Task: estimate the ML-DFT-r2SCAN result for V₆Rh₅Ru in Immm.
Answer: worst-axis ρ0λ 13 ×10⁻¹⁶ Ω m²

Task: estimate the ML-DFT-r2SCAN result for Rh₃Ga₂Al in P4/mmm.
Answer: worst-axis ρ0λ 18 ×10⁻¹⁶ Ω m²